According to ML-HSE06, AgInZrTe<sub>4</sub> [#91] has an estimated E<sub>g</sub>^dir of 0.44 eV.

According to ML-r2SCAN+U, Cu3Ga4(PO4)6 [P-1] has a bulk modulus under hydrostatic loading of 111 GPa.

At the ML-r2SCAN level, In<sub>4</sub>GeS<sub>8</sub> [#160] shows a conduction-band effective mass parallel to the ab plane of 0.165 m_e.

At the ML-r2SCAN level, Ba<sub>2</sub>NiGa<sub>7</sub> [#115] shows an interband imaginary permittivity ε″ at 1 eV of 26.7.

At the ML-r2SCAN level, Sr<sub>2</sub>La<sub>3</sub>HfPo<sub>3</sub>H<sub>11</sub> [#44] shows an energy separation between the two highest valence bands of 0.188 eV.

At the ML-r2SCAN level, Tl<sub>4</sub>V<sub>3</sub>Te<sub>3</sub>O<sub>16</sub> [#144] shows a gravimetric heat capacity at constant volume (298 K) of 0.318 J g⁻¹ K⁻¹.

According to ML-r2SCAN, CdNb2O6 [P-31m] has a polaron mass for electrons of 3.28 m_e.

At the ML-r2SCAN level, MoPd12In3 [P4/mmm] shows a bulk modulus under hydrostatic loading of 171 GPa.